Q: What does ML-HSE give for a vanadium-for-Si substitution in SiS2 [Ibam, no. 72] (remark: further charges may be stable)?
A: The transition level below conduction band (0/-1) is 1.93 eV.

Task: estimate the ML-r²SCAN+rVV10 with HSE06 band edges result for N on Se's site in GeSiSe3 [C2/m] (remark: further charges may be stable).
Answer: transition level below conduction band (0/-1) 1.28 eV

Q: What does ML-HSE give for interstitial P in LaGaP2 [R3m] (remark: further charges may be stable)?
A: The transition level below conduction band (0/-1) is 0.19 eV.

Q: What does ML-r²SCAN with HSE06 band edges give for N on S's site in Cd5OS4 [I-4m2] (remark: further charges may be stable)?
A: The transition level below conduction band (0/-1) is 0.81 eV.

Task: estimate the ML-DD-RSH-CAM result for a N vacancy in HgC2O2N2 [R3c, no. 161] (remark: further charges may be stable).
Answer: transition level below conduction band (0/-1) 1.22 eV

Task: estimate the ML-r²SCAN+rVV10 with HSE06 band edges result for a N-for-Se substitution in BaAgScSe3 [P21/m, no. 11] (remark: further charges may be stable).
Answer: transition level below conduction band (0/-1) 1.43 eV

Q: What does ML-HSE give for a N vacancy in Ca2SnHfN4 [I-4, no. 82] (remark: further charges may be stable)?
A: The transition level below conduction band (0/-1) is 0.60 eV.

Task: estimate the ML-HSE result for an Al-for-Sn substitution in ScAuSn [F-43m, no. 216] (remark: further charges may be stable).
Answer: transition level below conduction band (0/-1) 0.28 eV

Q: What does ML-r²SCAN+rVV10 with HSE06 band edges give for antisite O on the F sublattice in C10H5ClF2N2OS [P-1, no. 2] (remark: further charges may be stable)?
A: The transition level below conduction band (0/-1) is 2.03 eV.

Q: What does ML-HSE give for antisite P on the In sublattice in InAlP2 [P-4m2, no. 115] (remark: further charges may be stable)?
A: The transition level below conduction band (0/-1) is 0.34 eV.

Q: What does ML-r²SCAN+rVV10 with HSE06 band edges give for a Mg-for-Al substitution in GaAl4Sb5 [Imm2, no. 44] (remark: further charges may be stable)?
A: The transition level below conduction band (0/-1) is 1.54 eV.

Task: estimate the ML-DD-RSH-CAM result for a native Nb interstitial in scheelite GdNbO4 (remark: further charges may be stable).
Answer: transition level below conduction band (0/-1) 1.15 eV

Q: What does ML-DD-RSH-CAM give for a Ti-for-Hf substitution in Be4HfN4 [R3m, no. 160] (remark: further charges may be stable)?
A: The transition level below conduction band (0/-1) is 0.71 eV.

Q: What does ML-r²SCAN with HSE06 band edges give for In on Sn's site in Be2SnSiAs4 [I-4] (remark: further charges may be stable)?
A: The transition level below conduction band (0/-1) is 1.29 eV.

Q: What does ML-HSE give for a Cr-for-vanadium substitution in alphaII-VO(PO4) (remark: further charges may be stable)?
A: The transition level below conduction band (0/-1) is 1.08 eV.

Task: estimate the ML-r²SCAN with HSE06 band edges result for antisite vanadium on the Ni sublattice in V8CuNi7S3O21 [P63/mmc, no. 194] (remark: further charges may be stable).
Answer: transition level below conduction band (0/-1) 0.11 eV

Q: What does ML-HSE give for antisite Ag on the Rh sublattice in Ag2ScRhO4 [P-3m1, no. 164] (remark: further charges may be stable)?
A: The transition level below conduction band (0/-1) is 1.34 eV.

Task: estimate the ML-r²SCAN with HSE06 band edges result for a N-for-Se substitution in GeIrSe [P21, no. 4] (remark: further charges may be stable).
Answer: transition level below conduction band (0/-1) 0.99 eV

Task: estimate the ML-HSE result for an Al-for-Ti substitution in TiO2 [C2/m, no. 12] (remark: further charges may be stable).
Answer: transition level below conduction band (0/-1) 3.23 eV

Q: What does ML-HSE give for In on Te's site in AgGa3Sn2Te2 [P-4m2] (remark: further charges may be stable)?
A: The transition level below conduction band (0/-1) is 0.35 eV.

Task: estimate the ML-HSE result for a Zr-for-Hf substitution in Ba2HfO4 [I4/mmm, no. 139] (remark: further charges may be stable).
Answer: transition level below conduction band (0/-1) 0.01 eV

Task: estimate the ML-r²SCAN with HSE06 band edges result for a Nb-for-Sn substitution in Be2SnGeP4 [I-4, no. 82] (remark: further charges may be stable).
Answer: transition level below conduction band (0/-1) 0.36 eV

Q: What does ML-r²SCAN+rVV10 with HSE06 band edges give for a C-for-As substitution in Ba2CaAl2As4 [C2/m, no. 12] (remark: further charges may be stable)?
A: The transition level below conduction band (0/-1) is 0.79 eV.

Q: What does ML-HSE give for a W-for-Ta substitution in YTaO4 [P2/c, no. 13] (remark: further charges may be stable)?
A: The transition level below conduction band (0/-1) is 1.10 eV.

Task: estimate the ML-DD-RSH-CAM result for In on Ca's site in CaThO3 [I41/a] (remark: further charges may be stable).
Answer: transition level below conduction band (0/-1) 2.26 eV

Q: What does ML-HSE give for a Mg-for-In substitution in CuZnInSe3 [Cm, no. 8] (remark: further charges may be stable)?
A: The transition level below conduction band (0/-1) is 0.90 eV.

Task: estimate the ML-DD-RSH-CAM result for a Sr vacancy in Sr2Sb5Te2Ru2Au [P-1, no. 2] (remark: further charges may be stable).
Answer: transition level below conduction band (0/-1) 0.78 eV

Q: What does ML-r²SCAN+rVV10 with HSE06 band edges give for an As-for-Si substitution in Ag2SiTe2S [Cmc21, no. 36] (remark: further charges may be stable)?
A: The transition level below conduction band (0/-1) is 0.74 eV.

Q: What does ML-r²SCAN with HSE06 band edges give for a vanadium-for-Ca substitution in Ca10Sn3GeN12 [C2/m, no. 12] (remark: further charges may be stable)?
A: The transition level below conduction band (0/-1) is 0.03 eV.

Task: estimate the ML-HSE result for Bi on Ge's site in BaAg2GeS4 [P3121] (remark: further charges may be stable).
Answer: transition level below conduction band (0/-1) 1.23 eV

Q: What does ML-r²SCAN with HSE06 band edges give for a Sb-for-Ge substitution in CdGeAlP [Cc, no. 9] (remark: further charges may be stable)?
A: The transition level below conduction band (0/-1) is 0.02 eV.

Task: estimate the ML-r²SCAN+rVV10 with HSE06 band edges result for a Mg-for-Ga substitution in Cu2InGaTe2Se2 [C2, no. 5] (remark: further charges may be stable).
Answer: transition level below conduction band (0/-1) 0.97 eV